The following values are all machine-learning estimates of the named functional's results, rather than calculations or measurements. Some random noise has been added.

Within surrogate HSE06, the binding energy (positive if they attract) (between neutral defects) for the vacancy-Au pair (V_La–Au_La) in A-lanthanum sesquioxide comes to -0.28 eV.
The surrogate HSE06 number for the binding energy (positive if they attract) (between neutral defects) of the Nbᵢ–O_S complex in 2H-MoS₂ (P6₃/mmc, no. 194) is 1.1 eV.
The surrogate HSE06 number for the Eb for neutral pair from neutral constituents (positive if bound) of the Ti–S complex (Tiᵢ–Sᵢ) in 4H-SiC is 2.7 eV.
Result for Cu on Al's site next to In on Al's site in theta-Al2O3 (C2/m), surrogate HSE06 level, binding energy E_b for neutral pair from neutral constituents (positive means attraction): 0.24 eV.
[surrogate HSE06] The pairing energy (neutral defects, > 0 is attractive) for Zn replacing B complexed with In replacing B in hexagonal BN is 0.9 eV.
